Machine-learning estimates, not calculations

| formula | theory | work of separation [J/m²] |
|---|---|---|
| Fm-3m NbC(100) on I4/mcm Co2B(101) | ML-predicted r2SCAN+rVV10 | 3.68 |